Estimated by a model fitted to DFT

| crystal | case | functional | remark | ε(+/0) − E_v [eV] |
|---|---|---|---|---|
| cubic aluminum arsenide | antimony–vacancy defect pair (SbAl–VAl) | surrogate HSE06 | shallow levels aren't counted | 0.51 |